{"formula": "HfZr2Ni2Pt2Sb4", "sg": "Pm", "xc": "ML-r²SCAN", "elastic modulus c12 [GPa]": 95}
{"formula": "Sc2Ni2Ag", "sg": "P6/mmm", "xc": "ML-r²SCAN", "elastic modulus c12 [GPa]": 98}
{"formula": "Ba3Ga2Cu3SiNi3", "sg": "Pmm2", "xc": "ML-r²SCAN", "elastic modulus c12 [GPa]": 35}
{"formula": "Ca6Ga2Fe4O15", "sg": "P212121", "xc": "ML-r²SCAN+U", "elastic modulus c12 [GPa]": 94}
{"formula": "Ba2Pd6GaP", "sg": "R-3m", "xc": "ML-r²SCAN", "elastic modulus c12 [GPa]": 71}
{"formula": "Rb2Cd2Si3Te9", "sg": "Pc", "xc": "ML-r²SCAN", "elastic modulus c12 [GPa]": 10}
{"formula": "NaMn5P3", "sg": "Pnma", "xc": "ML-r²SCAN", "elastic modulus c12 [GPa]": 29}
{"formula": "AuRuSn2", "sg": "P21/m", "xc": "ML-r²SCAN", "elastic modulus c12 [GPa]": 94}
{"formula": "Hf2CuCo5", "sg": "I4/mmm", "xc": "ML-r²SCAN", "elastic modulus c12 [GPa]": 132}
{"formula": "Sr8GaAg2", "sg": "C2/m", "xc": "ML-r²SCAN", "elastic modulus c12 [GPa]": 13}
{"formula": "Ta4GaC4", "sg": "I4/m", "xc": "ML-r²SCAN", "elastic modulus c12 [GPa]": 140}
{"formula": "Ti6Rh2PtAu3", "sg": "C2/m", "xc": "ML-r²SCAN", "elastic modulus c12 [GPa]": 129}
{"formula": "S4Sn5Ge2", "sg": "P2/m", "xc": "ML-r²SCAN", "elastic modulus c12 [GPa]": 25}
{"formula": "BaMgPtAg", "sg": "Amm2", "xc": "ML-r²SCAN", "elastic modulus c12 [GPa]": 37}
{"formula": "CaLaMgZn4Ga3", "sg": "Cmmm", "xc": "ML-r²SCAN", "elastic modulus c12 [GPa]": 30}
{"formula": "Mg2Co21Sn", "sg": "Fm-3m", "xc": "ML-r²SCAN", "elastic modulus c12 [GPa]": 142}
{"formula": "In3GeO7", "sg": "C2221", "xc": "ML-r²SCAN", "elastic modulus c12 [GPa]": 123}
{"formula": "TaNi2Se3", "sg": "P21/m", "xc": "ML-r²SCAN", "elastic modulus c12 [GPa]": 21}
{"formula": "Cs2AgRa(SCN)5", "sg": "Pmn21", "xc": "ML-r²SCAN", "elastic modulus c12 [GPa]": 11}
{"formula": "CsUO2(SeO3)Br", "sg": "P21/c", "xc": "ML-r²SCAN", "elastic modulus c12 [GPa]": 12}
{"formula": "W3Fe3Se", "sg": "Fd-3m", "xc": "ML-r²SCAN", "elastic modulus c12 [GPa]": 147}
{"formula": "La2CaSc", "sg": "P4/mmm", "xc": "ML-r²SCAN", "elastic modulus c12 [GPa]": 8}
{"formula": "NaZn4V3O12", "sg": "I-42d", "xc": "ML-r²SCAN", "elastic modulus c12 [GPa]": 84}
{"formula": "Ru3Ti2Sn", "sg": "Cmmm", "xc": "ML-r²SCAN", "elastic modulus c12 [GPa]": 136}
{"formula": "Ba3ScBi3", "sg": "Cmce", "xc": "ML-r²SCAN+rVV10", "elastic modulus c12 [GPa]": 19}
{"formula": "GaGeAs", "sg": "P3m1", "xc": "ML-r²SCAN+rVV10 and r²SCAN", "elastic modulus c12 [GPa]": 40}
{"formula": "CsScGeS4", "sg": "R3", "xc": "ML-r²SCAN", "elastic modulus c12 [GPa]": 13}
{"formula": "Y3S4", "sg": "C2/m", "xc": "ML-r²SCAN+rVV10", "elastic modulus c12 [GPa]": 37}
{"formula": "Ni5Si", "sg": "Cmmm", "xc": "ML-r²SCAN", "elastic modulus c12 [GPa]": 190}
{"formula": "CaYRu6B4", "sg": "Pmmm", "xc": "ML-r²SCAN", "elastic modulus c12 [GPa]": 158}
{"formula": "Cu3ZnGa", "sg": "Cmcm", "xc": "ML-r²SCAN", "elastic modulus c12 [GPa]": 123}
{"formula": "AlFePd3Pt3", "sg": "P4/mmm", "xc": "ML-r²SCAN", "elastic modulus c12 [GPa]": 155}